Properties predicted by machine learning for real and hypothetical materials (not simulated directly).

ML-r2SCAN+rVV10 run on MgNi3SnAs3 (space group P41212) finished: E_coh = 4.0 eV per atom
ML-r2SCAN+rVV10 shifted to the HSE06 gap run on monoclinic C11H7Cl2BiO (space group #4) finished: 589 nm birefringence = 0.25
ML-r2SCAN+rVV10 and r2SCAN run on tetragonal Ag2InAlTe4 (space group #82) finished: maximum clamped-film piezoelectric constant e31,f = 0.14 C m⁻²
ML-r2SCAN run on tetragonal Ac2O2(MoO4) (space group #142) finished: c-axis hole effective mass = 3 m_e
ML-r2SCAN run on hexagonal B3Zr3RhSb2 (space group #189) finished: elastic modulus c13 = 101 GPa
ML-r2SCAN+U run on triclinic Mo(SO4)2 (space group #2) finished: Js = 0.13 T
ML-r2SCAN with HSE06 band edges run on orthorhombic In2WSe6 (space group #19), indium-site vacancy (V(In)), at the allowed chemical potentials that minimize its formation energy (remark: further charges may be stable) finished: defect formation energy at the valence band maximum (q = -1) = 2.2 eV
ML-r2SCAN with HSE06 band edges run on rhombohedral Zn4Te3S (space group #160), interstitial tellurium (Te(i)), at the allowed chemical potentials that minimize its formation energy (remark: further charges may be stable) finished: defect formation energy at the valence band maximum (q = +1) = 2.2 eV